Neural-network predictions for possibly hypothetical materials (not calculations).

[ML-r²SCAN on a learned potential's paths] La2RuPd (P4/mmm), Ru migration by the interstitial mechanism, path: the easiest: migration energy = 0.62 eV
[ML-r²SCAN+rVV10 with HSE06 band edges] RbLuO₂ (0001) covered by GaAsO₄ (0001), coincidence cell 2: valence band offset ΔEv (positive if lower in RbLuO₂) = -3.67 eV
[ML-DFT (r2SCAN)] Si-Al-O-N glass (cation ratio Si:Al = 52:48, N/(N+O) = 0.39) (remark: a learned potential made the glass): εs = 7.8
[ML-RPBE] cubic Zr₆Ta₆N₁₃ (111) (F4̄3m, No. 216): E_ads of OOH (RPBE) = 2.23 eV
[ML-r²SCAN with HSE06's shift] amorphous Mo40Hf39Mg17Nb4 oxynitride with 21% N (remark: a learned potential made the glass; this method failed a lab check): estimated Tauc gap = 3.42 eV
[ML-DFT (r2SCAN)] rhombohedral ScInAl₂Sn₂ (R3m, No. 160): estimated bandgap = 0.00 eV
[ML-HSE06, on the structure from r²SCAN] Si4H12C7 (P2): electronic contribution to the relative permittivity at the HSE06 level = 3.03
[ML-r²SCAN with HSE06's shift] amorphous Hf63Al37 oxide (remark: a learned potential made the glass; this method failed a lab check): estimated Tauc gap = 5.65 eV
[ML-DFT (r2SCAN)] hexagonal Ca₂ZnSiF₂ (P6₃/mmc, No. 194) (remark: without LO-TO splitting): ω_max(Γ) = 403 cm^-1
[ML-DFT (r2SCAN)] orthorhombic RbAgO₂ (Cmcm, No. 63): E_form = -0.78 eV per atom
[ML-r²SCAN+rVV10] Nb₂NiTe₆ in bilayer form (remark: this method failed a lab check): interfacial work of separation = 0.356 J m⁻²
[ML-r²SCAN+rVV10 with HSE06 band edges] fcc Co (100) on top of GeS (100) (remark: this method failed a lab check): electron Schottky barrier = 0.66 eV
[ML-DFT (r2SCAN)] Si₀.₃₇Ti₀.₃₅Sr₀.₂₈Ox glass (remark: a learned potential made the glass): ΔEf = -3.13 eV per atom
[ML-HSE06 + spin-orbit coupling] InAs–In₀.₂₅Al₀.₁₈₇₅Ga₀.₅₆₂₅As heterointerface (substrate: CdTe(001)) (remark: this method failed a lab check): valence band offset ΔEv (positive if lower in In₀.₂₅Al₀.₁₈₇₅Ga₀.₅₆₂₅As) = -0.16 eV
[ML-DFT (r2SCAN)] a-SiO₂/(Gd,U)Ox/a-HfO₂ (Gd:U = 75:25 in the interlayer) (remark: a learned potential made the glass; this method failed a lab check; the HfO2 is largely crystalline): Vt shift = -0.306 V
[ML-DFT (r2SCAN)] cubic Be₃Al₂Ge₃O₁₂ (Ia3̄d, No. 230): static dielectric constant = 8.4
[ML-DFT (r2SCAN)] rhombohedral BiSbTe₃ (R3̄m, No. 166): E_form = -0.20 eV per atom
[ML-DFT (r2SCAN)] monoclinic KYbSiS₄ (P2₁, No. 4): static dielectric constant = 10.2
[ML-DFT (r2SCAN)] orthorhombic Zr₂NaIn₃ (Cmmm, No. 65): rigidity modulus = 41.6 GPa
[ML-r²SCAN+rVV10] VSe4 (C2/c): hole effective mass mp* = 2.65 m0
[ML-r²SCAN with HSE06's shift] Pb₀.₇₂Sn₀.₂₈Ox glass (remark: a learned potential made the glass; this method failed a lab check): estimated Tauc gap = 2.69 eV
[ML-r²SCAN+rVV10] orthorhombic RbK₂GaAs₂ (Ibam, No. 72): E_form = -0.61 eV per atom
[ML-r²SCAN with HSE06 band edges] tetragonal Zr₂RuPdBi₂ (I4̄2d, No. 122), missing zirconium atom, at the allowed chemical potentials that minimize its formation energy (remark: further charges may be stable): ΔHf (EF = E_VBM + Eg/2) = 2.26 eV
[ML-DFT (r2SCAN)] monoclinic Ag₃Sc(PO₄)₂ (P2₁/c, No. 14): static dielectric constant = 13.7
[ML-r²SCAN+D3] Ga–As–Sb–S glass (20 at.% Ga, 6 at.% As, 37 at.% Sb and 37 at.% S) (remark: a learned potential made the glass): ΔEf = -0.29 eV per atom
[an ML model of a dielectric-dependent hybrid + spin-orbit coupling] CaSnO₃–Ba₀.₅Pb₀.₅Hf₀.₂₅Ti₀.₇₅O₃ heterointerface (substrate: La₀.₅Bi₀.₅Al₀.₂₅In₀.₇₅O₃(001)) (remark: this method failed a lab check): conduction band offset ΔEc (positive if lower in CaSnO₃) = -0.57 eV
[ML-DFT (r2SCAN)] FeGe on AlGaN₂ (0001): interfacial energy = 1.97 J m⁻²
[ML-DFT (r2SCAN)] Mo₃Re/a-Al₂O₃ interface, with 2 O/nm² at the interface (remark: a learned potential made the glass; this method failed a lab check): Φm,eff = 4.23 eV
[ML-DFT (r2SCAN)] monoclinic YP₂ (Cc, No. 9): hole effective mass mp* = 1.03 m0
[ML-r²SCAN+rVV10 with HSE06 band edges] BeCl2 (Ibam), interstitial H, in the growth that favours it most (remark: further charges may be stable): ΔHf (EF = E_VBM + Eg/2) = 2.90 eV
[ML-DFT (r2SCAN)] tetragonal FeHf₂Co₃ (P4/mmm, No. 123): Drude plasma frequency = 4.06 eV
[ML-DFT (r2SCAN)] In (I4/mmm), dilute Sr solute: impurity solution energy relative to its pure element = -1.43 eV